Tb2Se2S (space group No. 166) by ML-r2SCAN+rVV10 → average LTC at 300 K excluding isotope scattering, from r2SCAN Boltzmann transport calculations 4.7 W/m-K
Cd8Zn23PtTe32 (space group P-42m) by ML-r2SCAN+rVV10 → average LTC at 300 K excluding isotope scattering, from r2SCAN Boltzmann transport calculations 3.9 W/m-K
Mg2Th2Sb3P (space group No. 5) by ML-r2SCAN+rVV10 → average LTC at 300 K excluding isotope scattering, from r2SCAN Boltzmann transport calculations 2.76 W/m-K
Ba2Sb2O7 (space group No. 12), temp. 300 K by ML-r2SCAN → κ_L (isotopically pure) 2.13 W/m-K
DyHo3Br9F3 (space group No. 63), temp. 300 K by ML-r2SCAN+rVV10 → κ_L (isotopically pure) 0.89 W/m-K
Ag2In2Te3S (space group No. 2), temp. 300 K by ML-r2SCAN+rVV10 → κ_L (isotopically pure) 0.72 W/m-K
Rb14Zn7Sn7P4S3O28 (space group I-42m), temperature: 300 by ML-r2SCAN+rVV10 → average LTC at 300 K excluding isotope scattering, from r2SCAN Boltzmann transport calculations 0.63 W/m-K
Zn5TeO4 (space group No. 82), temperature: 300 by ML-r2SCAN+rVV10 → average LTC at 300 K excluding isotope scattering, from r2SCAN Boltzmann transport calculations 12.7 W/m-K
Al2Co4Cu2GeO11 (space group P1), at 300 K by ML-r2SCAN+U → κ_L (isotopically pure) 7.5 W/m-K
NaNiUS3 (space group No. 63), temp. 300 K by ML-r2SCAN+rVV10 → κ_L (isotopically pure) 2.05 W/m-K
Sr3Ga2N4 (space group No. 52), temperature: 300 by ML-r2SCAN → average LTC at 300 K excluding isotope scattering, from r2SCAN Boltzmann transport calculations 2.65 W/m-K
La12Pm2S9N8 (space group No. 151), temp. 300 K by ML-r2SCAN → κ_L (isotopically pure) 2.76 W/m-K